TlBiCl4 in C2/c / ML-r²SCAN+rVV10 (remark: without LO-TO splitting) / highest zone-center phonon: 256 cm-1
a-Ge₂₀Sb₁₁S₆₉ / ML-r²SCAN+D3 (remark: a learned potential made the glass) / predicted gap without tail states: 2.25 eV
cubic scandium monoselenide (100) grown on orthorhombic platinum dioxide (110) / ML-r²SCAN+rVV10 (remark: this method failed a lab check) / work of separation: 4.37 J/m²
Ge4Cl3O2F in P-3, (110) surface, from the bulk band edges / ML-HSE06 / ionization potential: 6.53 eV
a-Si₀.₅₂Zr₀.₃₆Ti₀.₁₂O₁.₀₆₃N₀.₆₂₄ / an ML model of a learned potential / density: 3.86 g/cm³
rhombohedral Si(SO₄)₂ in R-3 / ML-HSE06 / electronic permittivity: 2.45
C13K13ClO4 in P-1 / ML-r²SCAN+rVV10 / electron effective mass: 1.72 m_e
a-Ag₃₄In₆Ge₆₀ / ML-r²SCAN+rVV10 (remark: a learned potential made the glass) / formation energy: 0.27 eV/atom
triclinic CoWO₃(BO₃) in P-1 / ML-HSE06 / predicted band gap: 2.82 eV
ZnRh2SiS6 in R-3m, (0001) surface / ML-r²SCAN+rVV10 / ionization potential: 5.81 eV
Ca10Al3V3In2P2O25 in Cmmm, Al and V on each other's sites, charge: 0 / ML-r²SCAN+U / energy to exchange two nearby atoms: 0.23 eV
amorphous La54Si23Ti23 oxide / ML-r2SCAN (remark: a learned potential made the glass) / static dielectric constant: 19.4
orthorhombic Cu₃Sc₄Fe₃Sb₂O₁₅ in Pmn2₁ / ML-r²SCAN+U / bulk modulus: 140 GPa
amorphous Si12Ge8Ca80 / ML-r²SCAN+rVV10 (remark: a learned potential made the glass) / formation energy: -0.17 eV/atom
Pd5As3 in Pm, (100) surface / ML-RPBE / adsorption energy of CO by RPBE: -0.68 eV
KC4 in Immm / ML-r²SCAN+rVV10 / bulk modulus: 69 GPa
monoclinic ordered Ba₀.₅Ca₅.₅Si₂Se₅ in P2₁/m / ML-r2SCAN / bulk modulus: 47.0 GPa
tetragonal Nb₆W₅Sb₂ in I4/mmm / ML-r2SCAN / formation energy: -0.09 eV/atom
monoclinic cesium hexafluorostannate in C2/c / ML-HSE06 / electronic permittivity: 2.11
silver niobate/potassium tantalate on PbTiO₃(001) / an ML model of a dielectric-dependent hybrid with spin–orbit coupling (remark: this method failed a lab check) / electron barrier from the first layer into the second: 0.61 eV
Ge/Si0.40625Ge0.59375 on Si0.75Ge0.25(110) / ML-HSE06 with spin–orbit coupling (remark: this method failed a lab check) / hole barrier from the first layer into the second: 0.45 eV
rhombohedral ThMg₂Ni₉ in R-3m / ML-PBEsol with spin–orbit coupling / resistivity at 300 K: 28.7 μΩ cm
a-Lu₁₆Ge₅₂S₃₂ / ML-r²SCAN+rVV10 (remark: a learned potential made the glass) / density: 5.61 g/cm³
Tb3ONSe2 in C2/m, (010) surface / ML-r2SCAN / surface energy: 1.03 J/m2
tetragonal NiZnGa₄ in I4/mcm / ML-r2SCAN / predicted band gap: 0.00 eV
cubic ScPd₃(100) grown on tetragonal Mo₃B₂(100), lattice match 2 / ML-r²SCAN+rVV10 (remark: this method failed a lab check) / work of separation: 4.24 J/m²
ZnCdSe (56.25% Zn)/Al₀.₅Ga₀.₅As₀.₁₂₅Sb₀.₈₇₅ on InP(001) / ML-HSE06 with spin–orbit coupling (remark: this method failed a lab check) / electron barrier from the first layer into the second: 0.76 eV
CaO in Fm-3m, N on O's site, in the growth that favours it most / ML-r²SCAN with HSE06 band edges (remark: further charges may be stable) / formation energy with Fermi level in mid gap: 0.92 eV
Mn3Ta on amorphous HfO2 / ML-r2SCAN (remark: a learned potential made the glass; this method failed a lab check) / effective work function: 3.89 eV
monoclinic CaMoSbO₆ in C2/c / ML-HSE06 / predicted band gap: 1.95 eV
iridium ditelluride on top of Ga₂AsSb(001) / ML-r2SCAN / interface energy: 0.53 J/m²
YAg on top of c-BN(110) / ML-r2SCAN / interface energy: 2.26 J/m²